Rough figures, taken from calculations and perturbed at random

monoclinic HfO2, vacancy-mediated Sr diffusion on the Hf sublattice, q = -6 | approximate DFT-HSE06 (remark: The guest and the vacancy have formal charges of one sign, so they may repel, and be kept together only by the definition) | migration barrier in the (1 0 0) plane 3.63 eV
α-Al2O3, defect pair of interstitial O and a F atom occupying an O lattice site | approximate DFT-HSE06 (remark: the host may rearrange around F_O–O_i(+1)) | association energy (isolated defects minus complex) for (F_O–O_i)^{•} formed from F_O^{•} + O_i^{×} 0.69 eV
wurtzite GaN, defect pair of a Fe atom occupying a Ga lattice site and a Ca atom occupying a Ga lattice site | approximate DFT-HSE06 | (0/-) thermodynamic transition level above the valence band edge 1 eV